# Estimates from a network trained on simulations for materials that may not exist

ML-r2SCAN+rVV10 run on Sr2MgSb2 [Cmc21] finished: phonon free energy at 600 K = -207 meV/atom
ML-r2SCAN run on BaCaFP [P4/nmm] finished: phonon free energy at 600 K = -157 meV/atom
ML-r2SCAN run on CaMgZnF6 [P-31c] finished: phonon free energy at 600 K = -80 meV/atom
ML-r2SCAN+U run on Cl4PtRb [C2/c] finished: phonon free energy at 600 K = -191 meV/atom
ML-r2SCAN run on AsLiO4Rb2 [P2_1] finished: phonon free energy at 600 K = -94 meV/atom
ML-r2SCAN run on InAl4N5 [I-4] finished: phonon free energy at 600 K = 16 meV/atom
ML-r2SCAN run on AgPt5Sr2 [P4/mmm] finished: phonon free energy at 600 K = -228 meV/atom
ML-r2SCAN run on MgPr [Pm-3m] finished: phonon free energy at 600 K = -203 meV/atom
ML-r2SCAN run on La3UO6Cl3 [P63/m] finished: phonon free energy at 600 K = -107 meV/atom
ML-r2SCAN+U run on Rb3La3PuO8 [R-3m] finished: phonon free energy at 600 K = -128 meV/atom
ML-r2SCAN+rVV10 run on S7Sb2V2 [Imm2] finished: phonon free energy at 600 K = -122 meV/atom
ML-r2SCAN run on CrRh3 [Pm-3m] finished: phonon free energy at 600 K = -137 meV/atom
ML-r2SCAN+U run on Bi4CoFe3O12 [P1] finished: phonon free energy at 600 K = -83 meV/atom
ML-r2SCAN+U+rVV10 run on CrF8TiTl2 [P-1] finished: phonon free energy at 600 K = -125 meV/atom
ML-r2SCAN run on Cd2Sb2Zn [Pmmm] finished: phonon free energy at 600 K = -257 meV/atom
ML-r2SCAN run on Ag6AlAsS6 [R3] finished: phonon free energy at 600 K = -197 meV/atom
ML-r2SCAN run on Ba2BeO3 [Imm2] finished: phonon free energy at 600 K = -90 meV/atom
ML-r2SCAN+U run on GdSiO4 [I4122] finished: phonon free energy at 600 K = -26 meV/atom
ML-r2SCAN+rVV10 run on SbTe7Th4 [P-3m1] finished: phonon free energy at 600 K = -242 meV/atom
ML-r2SCAN run on F4NaNbSeSr [P-1] finished: phonon free energy at 600 K = -123 meV/atom
ML-r2SCAN run on In3O5Rb [Pnma] finished: phonon free energy at 600 K = -90 meV/atom
ML-r2SCAN run on Ba3CaPa2O9 [P-3m1] finished: phonon free energy at 600 K = -119 meV/atom
ML-r2SCAN run on Mn3Rb2S4 [Pbcm] finished: phonon free energy at 600 K = -166 meV/atom
ML-r2SCAN run on VIr3B4 [P63/m] finished: phonon free energy at 600 K = -54 meV/atom
ML-r2SCAN run on GeLa6O15Ti2 [R-3] finished: phonon free energy at 600 K = -69 meV/atom
ML-r2SCAN+U run on LiSnBO3 [P-6] finished: phonon free energy at 600 K = -13 meV/atom
ML-r2SCAN run on AlGe2LaO9Sr2 [P2_12_12] finished: phonon free energy at 600 K = -55 meV/atom
ML-r2SCAN+U run on CrFO4S [C2/c] finished: phonon free energy at 600 K = 1 meV/atom
ML-r2SCAN run on HfLaNbO6 [P-31c] finished: phonon free energy at 600 K = -62 meV/atom
ML-r2SCAN run on Au3C3Mg3P11Sr3 [Cm] finished: phonon free energy at 600 K = -113 meV/atom
ML-r2SCAN+rVV10 run on Br15Dy3K2Na4 [Pnma] finished: phonon free energy at 600 K = -235 meV/atom
ML-r2SCAN+rVV10 run on C15H18O3S [P6_3mc] finished: phonon free energy at 600 K = 141 meV/atom